# Predictions of a model fitted to DFT for materials that may not exist (not simulated directly)

At the ML-r²SCAN level, Y5Rh4Cu in P2/m shows an estimated energy band gap of 0.00 eV.